| Compound | Space group | Method | Largest ω$_{LO}$ among the polar modes [1/cm] |
|---|---|---|---|
| K2UF6 | P-62m | ML-r2SCAN+U and HSE06 | 465 |
| CaMnP₂O₈ | C2/m, No. 12 | ML-r2SCAN+U and HSE06 | 1224 |
| GSO (gadolinium orthosilicate) | - | ML-r2SCAN | 1058 |
| monoclinic KAlO$_2$ (potassium metaaluminate) | C2/c, No. 15 | ML-r2SCAN | 931 |
| orthorhombic MoV$_3$O$_4$F$_{13}$ | Pmm2, No. 25 | ML-r2SCAN and r2SCAN+rVV10 | 1167 |
| monoclinic In$_2$Li$_2$TeSe$_3$ | C2, No. 5 | ML-r2SCAN and r2SCAN+rVV10 | 364 |
| La2Cu2O5 | Pna21 | ML-r2SCAN and HSE06 | 641 |
| monoclinic Fe$_8$Rb$_3$K$_4$CsS$_{16}$ | C2, No. 5 | ML-r2SCAN+rVV10 and r2SCAN | 421 |
| rhombohedral Lu$_2$NaKTe$_4$ | R-3m, No. 166 | ML-r2SCAN+rVV10 and PBEsol | 182 |
| rhombohedral V$_2$SnRaO$_8$ | R3m, No. 160 | ML-r2SCAN | 997 |
| tetragonal Au$_2$SnF$_8$ | I422, No. 97 | ML-r2SCAN | 619 |
| rhombohedral WSc$_6$O$_{12}$ | R-3, No. 148 | ML-r2SCAN and HSE06 | 805 |